ML-r2SCAN meta-GGA gives TiPd14In (space group P4/mmm) a plasmonic figure of merit −ε′/ε″ at 633 nm of 0.56.